Surrogate-model predictions

Formula	Space group	Case	Method	Remark	Result
rutile TiO2	P42/mnm	C on Ti's site next to Ga on Ti's site	surrogate DFT-HSE06	shallow levels aren't counted	transition level ε(+/0) measured from the VBM 0.5 eV
silicon-I	-	vanadium on a lattice site adjacent to a Si self-interstitial	surrogate DFT-HSE06	shallow levels aren't counted	transition level ε(+/-) measured down from the CBM 0.3 eV
monoclinic hafnium dioxide	P2_1/c	P–vacancy pair moving on the O sublattice, charge state +1	ML-DFT-HSE06	-	migration barrier 2.58 eV
4H-silicon carbide	P6_3mc	N–vacancy pair moving on the C sublattice, charge state +1	ML-estimated DFT-r2SCAN	-	migration barrier 4.26 eV
zircon-type hafnium orthosilicate	-	Al(Hf)–V(Si) pair	surrogate DFT-HSE06	shallow levels aren't counted	transition level ε(2-/4-) measured from the VBM 3.46 eV
wurtzite beryllia	P6_3mc	Te(i) diffusion, charge state 0	ML-predicted DFT-r2SCAN	-	migration barrier 1.37 eV
2H-WSe2	P63/mmc	Cd on W's site next to Ta on W's site	surrogate DFT-HSE06	shallow levels aren't counted	transition level ε(0/-) measured from the VBM 0.23 eV
monoclinic gallia	-	Y(Ga)–Li(i) pair	ML-predicted DFT-HSE06	-	E_b for neutral defects (positive means attraction) 0.07 eV
cubic BAs	F-43m	In on B's site next to interstitial N	ML-estimated DFT-HSE06	-	E_b for Fermi level at the valence band maximum (positive means attraction) 0.22 eV
IGZO (InGaZnO4)	P2/m	Ag(Zn)–V(Zn) pair, long-range-ordered alloy	surrogate DFT-HSE06	shallow levels aren't counted	transition level ε(2-/3-) measured from the VBM 1.84 eV
cubic boron nitride	-	P(N)–Ti(B) pair	surrogate DFT-HSE06	shallow levels aren't counted	transition level ε(0/-) measured from the VBM 4.84 eV
carbon (C)	Fd-3m	Sb(C)–Li(i) pair	ML-predicted DFT-HSE06	-	E_b for neutral defects (positive means attraction) 3.58 eV
α-quartz silicon dioxide	-	Ca(Si)–V(O) pair	ML-predicted DFT-HSE06	-	E_b for neutral defects (positive means attraction) 5.56 eV
hexagonal lanthanum(III) oxide	P-3m1	P(i) diffusion, charge state +3	ML-DFT-r2SCAN	-	migration barrier 1.88 eV
Sc2O3	Ia-3	Sn migration by the interstitial mechanism, bixbyite, charge +2	surrogate DFT-r2SCAN	-	migration barrier 1.65 eV
alpha-Al2O3	R-3c	Ta on Al's site next to Y on Al's site	ML-DFT-HSE06	-	E_b for Fermi level in the middle of the gap (positive means attraction) 0.21 eV